Task: estimate the ML-r2SCAN+rVV10 result for BiOCl monolayer on a CoSi2(111) electrode.
Answer: unrelaxed interfacial cleavage energy 0.3 J/m^2

Q: What does ML-r2SCAN+rVV10 give for GaTe monolayer on a W(100) electrode?
A: The unrelaxed interfacial cleavage energy is 3.9 J/m^2.

Q: What does ML-r2SCAN+rVV10 give for HfS2 monolayer on an Au(111) electrode?
A: The unrelaxed interfacial cleavage energy is 0.5 J/m^2.

Q: What does ML-r2SCAN+rVV10 give for Sb2Te3 monolayer on a HfN(100) electrode?
A: The unrelaxed interfacial cleavage energy is 1.6 J/m^2.

Q: What does ML-r2SCAN+rVV10 give for α-In2Se3 monolayer (tetrahedral In down) on a TaS2 electrode?
A: The unrelaxed interfacial cleavage energy is 0.3 J/m^2.

Q: What does ML-r2SCAN+rVV10 give for monolayer MoS2 on AuAl2(111)?
A: The unrelaxed interfacial cleavage energy is 0.7 J/m^2.

Task: estimate the ML-r2SCAN+rVV10 result for PbI2 monolayer on a TaC(100) electrode.
Answer: unrelaxed interfacial cleavage energy 0.4 J/m^2

Task: estimate the ML-r2SCAN+rVV10 result for MoTe2 monolayer on an IrTe2 electrode.
Answer: unrelaxed interfacial cleavage energy 0.4 J/m^2

Task: estimate the ML-r2SCAN+rVV10 result for WSi2N4 monolayer on a ZrN(100) electrode.
Answer: unrelaxed interfacial cleavage energy 0.6 J/m^2

Task: estimate the ML-r2SCAN+rVV10 result for monolayer SnS on IrO2(110).
Answer: unrelaxed interfacial cleavage energy 2.6 J/m^2

Q: What does ML-r2SCAN+rVV10 give for monolayer WSe2 on V(100)?
A: The unrelaxed interfacial cleavage energy is 1.8 J/m^2.

Task: estimate the ML-r2SCAN+rVV10 result for monolayer MoSi2N4 on Ta2Se.
Answer: unrelaxed interfacial cleavage energy 0.3 J/m^2

Q: What does ML-r2SCAN+rVV10 give for InSe monolayer on a TiC(100) electrode?
A: The unrelaxed interfacial cleavage energy is 0.4 J/m^2.

Q: What does ML-r2SCAN+rVV10 give for monolayer SnS2 on TaC(100)?
A: The unrelaxed interfacial cleavage energy is 1.3 J/m^2.

Q: What does ML-r2SCAN+rVV10 give for GaTe monolayer on an Ag(100) electrode?
A: The unrelaxed interfacial cleavage energy is 0.6 J/m^2.

Task: estimate the ML-r2SCAN+rVV10 result for MoTe2 monolayer on a RuAl(110) electrode.
Answer: unrelaxed interfacial cleavage energy 1.5 J/m^2